(Lu₂O₃)₀.₄₁₂(B₂O₃)₀.₃₄₂(ZnO)₀.₂₄₆ glass by ML-r2SCAN+rVV10 (remark: a learned potential made the glass) -> modulus of elasticity 93 GPa
BaCu₃Ge₂ in P6/mmm, no. 191 by ML-r2SCAN -> compression modulus 75 GPa
niobium pentoxide (111) (B-type pentoxide type)/cobalt aluminide (110) interface by ML-r2SCAN+rVV10 with HSE06 band edges -> Schottky barrier height for electrons 0.4 eV
P4mm PbTiO3(210) on Fm-3m MgSe(100) by ML-r2SCAN+rVV10 with HSE06 band edges -> valence band offset ΔEv (positive if lower in MgSe) -1.2 eV
KNaO₂Pb in Cccm, no. 66 by ML-HSE06 -> electronic dielectric constant 3.7
platinum dibismuthide/germanium (111) Schottky junction by ML-r2SCAN with HSE06 band edges (remark: this method failed a lab check) -> Schottky barrier height for electrons 0.7 eV
ruthenium dioxide (110)–1L-Bi₂Se₃ interface by ML-r2SCAN+rVV10 with HSE06 band edges (remark: this method failed a lab check) -> Schottky barrier height for electrons -0.1 eV
(ZrO₂)₀.₅₄₁(WO₃)₀.₂₃₈(Al₂O₃)₀.₀₈₁(SiO₂)₀.₁₄₁ glass by ML-r2SCAN+rVV10 (remark: a learned potential made the glass) -> modulus of elasticity 89 GPa
Al₅Sc in P6/mmm, no. 191 by ML-r2SCAN, quasi-harmonic to first order -> r²SCAN orientation-averaged coefficient of linear thermal expansion at 300 K 15 ppm/K
trigonal discandium carbide (0001) deposited on rhombohedral sodium lutetium sulfide (0001), fit 2 by ML-r2SCAN+rVV10 (remark: this method failed a lab check) -> ideal work of separation 0.4 J m⁻²
orthorhombic BaSiN₂ (010) deposited on hexagonal tantalum diboride (101̄1) by ML-r2SCAN+rVV10 (remark: this method failed a lab check) -> ideal work of separation 0.7 J m⁻²
bcc wolfram, isolated Ta impurity by ML-r2SCAN -> heat of solution ΔH_sol from the pure element -0.5 eV